Machine-learning estimates, not calculations

We ran ML-predicted HSE06 on a H interstitial defect adjacent to a vanadium interstitial defect in silicon (Si) (remark: shallow levels aren't counted) and found that its charge-state transition level (+1/0) referenced to the VBM is 0.65 eV.
When Bi on Ge's site next to interstitial Mn in zinc-blende SiGe in F-43m (an ordered alloy) is calculated with surrogate HSE06 (remark: shallow levels aren't counted), the charge-state transition level (+2/+1) referenced to the VBM is 0.51 eV.
When Ta on Si's site next to interstitial H in Si2N2O in Cmc21 is calculated with ML-HSE06, the association energy (isolated defects minus complex) for Fermi level in the middle of the gap is 1.38 eV.
We ran ML-HSE06 on Al_Hf–Sn_Hf in hafnia (HfO₂) in Pca2₁, No. 29 (remark: shallow levels aren't counted) and found that its charge-state transition level (+2/+1) referenced to the VBM is 0.38 eV.
When Sc_C–Liᵢ in cubic diamond (carbon) is calculated with estimated HSE06, the association energy (isolated defects minus complex) for Sc_C⁰ + Liᵢ⁺¹ → (Sc_C–Liᵢ)⁺¹ is 1.92 eV.
We ran ML-estimated HSE06 on Nb_Ga–Zr_Ga in β-gallium(III) oxide in C2/m, No. 12 and found that its association energy (isolated defects minus complex) for neutral defects is 0.15 eV.
We ran ML-predicted HSE06 on Li on Al's site next to Sn on Al's site in wurtzite AlN in P63mc and found that its association energy (isolated defects minus complex) for Li_Al⁻² + Sn_Al⁻¹ → (Li_Al–Sn_Al)⁻³ is -0.57 eV.
When Ge_Zr–O_Zr in monoclinic zirconium dioxide is calculated with ML-HSE06 (remark: shallow levels aren't counted), the charge-state transition level (+2/+1) referenced to the VBM is 1.1 eV.
We ran ML-predicted r2SCAN on S migration by the interstitial mechanism in ZnTe in F-43m (zinc-blende, charge +2) and found that its migration barrier is 0.93 eV.
When Bi_Si–Nᵢ in 4H-silicon carbide is calculated with surrogate HSE06 (remark: shallow levels aren't counted), the charge-state transition level (+2/+1) referenced to the VBM is 0.47 eV.
We ran ML-r2SCAN on Ga migration by the vacancy mechanism in Pt in Fm-3m (fcc, on Pt's site, paired with a vacancy of Pt) and found that its migration barrier is 1.21 eV.
When W migration by the interstitial mechanism in GaP in F-43m (zinc-blende, charge +1) is calculated with surrogate r2SCAN, the migration barrier is 1.28 eV.